Machine-learning estimates, not calculations

ML-predicted r²SCAN+rVV10 gives P63/mmc Co(10-11) on Pnma InSbS3(001) (remark: this method failed a lab check: work of separation) a work of separation W_sep of 2.21 J/m².
ML-predicted r²SCAN+rVV10 predicts that Pnma SrHfO3(101) on Amm2 KNbO3(100) has a work of separation W_sep of 1.11 J/m².
ML-predicted r²SCAN+rVV10 gives HfSiO4(101) on top of BPO4(100) a work of separation W_sep of 0.42 J/m².
ML-predicted r²SCAN+rVV10 predicts that ScAl3(100) on top of Nb4AlC3(0001) has a work of separation W_sep of 3.9 J/m².
ML-predicted r²SCAN+rVV10 gives BaZnO2(10-10) on top of AgBr(111) a work of separation W_sep of 0.92 J/m².
ML-predicted r²SCAN+rVV10 gives V8N(100) on top of Pd(110) a work of separation W_sep of 4.98 J/m².
ML-predicted r²SCAN+rVV10 predicts that R-3m Y2C(10-14) on P63/mmc Os(10-11) has a work of separation W_sep of 3.42 J/m².
ML-predicted r²SCAN+rVV10 gives RuAl(110) on Sn-ended SrSnO3(010) (orthorhombic perovskite structure) (remark: this method failed a lab check: a work of adhesion's change between two substrates) a work of separation W_sep of 2.43 J/m².
ML-predicted r²SCAN+rVV10 predicts that FePt(101) on top of WSi2(110) has a work of separation W_sep of 4.03 J/m².
ML-predicted r²SCAN+rVV10 gives Nb2GaC(0001) on top of YSi(111) a work of separation W_sep of 3.21 J/m².
ML-predicted r²SCAN+rVV10 predicts that Cr2AlC(10-10) on top of SrN6(011) (remark: this method failed a lab check: work of separation) has a work of separation W_sep of 0.55 J/m².
ML-predicted r²SCAN+rVV10 gives SnO2(100) on top of RbN3(100) a work of separation W_sep of 0.4 J/m².
ML-predicted r²SCAN+rVV10 gives NbAs(101) on top of CrB(010) a work of separation W_sep of 3.84 J/m².
ML-predicted r²SCAN+rVV10 predicts that NbIr(110) on top of CdZnTe2(001) [zincblende (100)] (remark: this method failed a lab check: work of separation) has a work of separation W_sep of 1.98 J/m².
ML-predicted r²SCAN+rVV10 gives CoPt(101) on top of LaRh(010) a work of separation W_sep of 2.8 J/m².
ML-predicted r²SCAN+rVV10 gives ScPt3(111) on top of NiS(11-20) a work of separation W_sep of 2.27 J/m².
ML-predicted r²SCAN+rVV10 predicts that Fe3Al(100) on top of Li(111) has a work of separation W_sep of 1.93 J/m².
ML-predicted r²SCAN+rVV10 gives Li(100) on top of LiTl(110) a work of separation W_sep of 1.13 J/m².
ML-predicted r²SCAN+rVV10 gives YIr2(100) on top of RbF(100) (remark: this method failed a lab check: work of separation) a work of separation W_sep of 0.82 J/m².
ML-predicted r²SCAN+rVV10 predicts that LaB6(111) on top of PtCoO2(0001) has a work of separation W_sep of 5.02 J/m².
ML-predicted r²SCAN+rVV10 gives SbI3(0001) on top of Cu2CdSiS4(010) a work of separation W_sep of 0.25 J/m².
ML-predicted r²SCAN+rVV10 gives FeCo(110) on top of GaAs(110) (remark: this method failed a lab check: work of separation) a work of separation W_sep of 2.38 J/m².
ML-predicted r²SCAN+rVV10 predicts that Imm2 Cu2GeTe3(121) on P63/m Nb3Te4(10-10) has a work of separation W_sep of 0.93 J/m².
ML-predicted r²SCAN+rVV10 gives Fm-3m InTe(100) on P-3m1 PtSe2(0001) a work of separation W_sep of 0.43 J/m².